Estimated by a model fitted to DFT

We ran ML-estimated DFT-HSE06 on the boron-silicon pair (B_Hf–Si_Hf) in baddeleyite-type hafnium oxide (remark: shallow levels aren't counted) and found that its ε(+1/0) − Ev is 0.87 eV.